Estimates, from a fitted model

ML-estimated band gap [eV]
In1.05Ag1.86Se1.14, 0.68
Mg0.2Zn0.8Rh2Se4, 0.99
GaAsSe4, 1.87
K7Lu7B2S17, 3.09
Cs0.99Tl0.01Cu2Br3 (space group Cmcm), 3.85
Cs6Zn4Sb2Mo4Br21, 1.95
Mn0.04Fe0.96Br2O6 (space group P21, #4), 2.47
Lu5GaTe7.2S1.8 (space group P-1), 1.03